ML-DFT (r2SCAN) predicts that Na in Rh at 500 K has a free energy change per solute atom on segregation from the bulk to grain boundaries of -0.77 eV.
an ML model of a dielectric-dependent hybrid + SOC predicts that the lead titanate–silver niobate heterointerface, (001) orientation, at the in-plane lattice constant of SrTiO₃ (remark: this method failed a lab check) has a conduction band discontinuity ΔEc (positive if higher in AgNbO₃) of -0.50 eV.